Task: estimate the ML-HSE06 result for calcium indate (CaIn₂O₄) (space group #91).
Answer: refractive index 1.92